Approximate values: calculated results with some random noise added.

The approximate HSE06 prediction for the partitioning energy (bulk Si0.75Ge0.25 minus bulk Si) of H in an interfacial interstitial site of the Si0.75Ge0.25/Si(110) heterostructure (1.19 × 10¹⁴ atoms per square centimeter) (remark: the alloy is an ordered stand-in) is -0.02 eV.
Using approximate r2SCAN, we find that the partitioning energy (bulk Ge minus bulk Si) for Tl in place of Ge or Si at the interface of Ge on Si(110) (1.59×10¹⁴ per cm²) is about -0.5 eV.
Result for the In0.5Ga0.5As/InP(001) heterojunction with an interfacial Cu interstitial (1.43 × 10¹⁴ atoms per square centimeter), approximate HSE06 level, ΔE for solute transfer (bulk InP → bulk In0.5Ga0.5As): about -0.1 eV.
The predicted ΔE for solute transfer (bulk GaSb → bulk InAs) for the InAs/GaSb(001) heterojunction with an interfacial Cu interstitial (1.33 × 10¹⁴ atoms per square centimeter), using approximate r2SCAN, is -0.15 eV.
With exchange and correlation described by approximate r2SCAN, the ΔE for solute transfer (bulk GaAs → bulk In0.25Ga0.75As) for substitutional P on the As site at the In0.25Ga0.75As/GaAs(001) interface (1.56 × 10¹⁴ atoms per square centimeter) is about 0.0 eV.
With the approximate HSE06 functional, the ΔE for solute transfer (bulk GaAs → bulk Al0.5Ga0.5As) for substitutional P on the As site at the Al0.5Ga0.5As/GaAs(001) interface (1.56 × 10¹⁴ atoms per square centimeter) works out to 0.04 eV.
This section concerns substitutional Te on Ge or Si sites at the Si0.75Ge0.25/Si(110) interface (1.19 × 10¹⁴ atoms per square centimeter) (remark: the alloy is an ordered stand-in), whose partitioning energy (bulk Si0.75Ge0.25 minus bulk Si) in approximate r2SCAN is about -0.05 eV.
Turning to Ge in place of Al or Ga at the interface of AlAs on GaAs(001) (1.56×10¹⁴ per cm²), the approximate HSE06 ΔE for solute transfer (bulk GaAs → bulk AlAs) amounts to 0.01 eV.
Note that the approximate r2SCAN partitioning energy (bulk Si0.75Ge0.25 minus bulk Si) for Cu in an interfacial interstitial site of the Si0.75Ge0.25/Si(001) heterostructure (1.69 × 10¹⁴ atoms per square centimeter) (remark: the alloy is an ordered stand-in) is about 0.16 eV.
Approximate HSE06 predicts the partitioning energy (bulk Ge minus bulk Si) for Cl as an interstitial at the interface of Ge on Si(110) (1.59×10¹⁴ per cm²) (remark: another sort of site lies lower) to be -0.04 eV.
With the approximate r2SCAN functional, the partitioning energy (bulk Si0.5Ge0.5 minus bulk Si) for substitutional P on Ge or Si sites at the Si0.5Ge0.5/Si(001) interface (1.69 × 10¹⁴ atoms per square centimeter) (remark: the alloy is an ordered stand-in) works out to 0.05 eV.
According to approximate r2SCAN, the ΔE for solute transfer (bulk GaAs → bulk In0.5Ga0.5P) for aluminum substituted for gallium or indium at the interface between In0.5Ga0.5P and the GaAs(001) substrate (1.56 × 10¹⁴ atoms per square centimeter) equals about -0.2 eV.
If approximate HSE06 is used for S in place of Ge or Si at the interface of Si0.5Ge0.5 on Si(001) (1.69×10¹⁴ per cm²) (remark: the alloy is an ordered stand-in), the resulting partitioning energy (bulk Si0.5Ge0.5 minus bulk Si) is -0.1 eV.
Result for Pb_Ge or Pb_Si at the Ge/Si(001) interface (1.69 × 10¹⁴ atoms per square centimeter), approximate HSE06 level, partitioning energy (bulk Ge minus bulk Si): about -0.1 eV.
The ΔE for solute transfer (bulk GaAs → bulk In0.25Ga0.75As) for Se in place of As at the interface of In0.25Ga0.75As on GaAs(001) (1.56×10¹⁴ per cm²), according to approximate r2SCAN, is -0.17 eV.
When C_Ge or C_Si at the Ge/Si(111) interface (1.95 × 10¹⁴ atoms per square centimeter) is treated with approximate HSE06, the partitioning energy (bulk Ge minus bulk Si) is about 0.10 eV.
Result for Mn substituting for Al, Ga or In at the In0.5Al0.5As/In0.5Ga0.5As(001) interface (1.44 × 10¹⁴ atoms per square centimeter), approximate r2SCAN level, ΔE for solute transfer (bulk In0.5Ga0.5As → bulk In0.5Al0.5As): 0.18 eV.
Approximate r2SCAN | Tl_Ge or Tl_Si at the Ge/Si(111) interface (1.95 × 10¹⁴ atoms per square centimeter) | partitioning energy (bulk Ge minus bulk Si) | about -0.34 eV
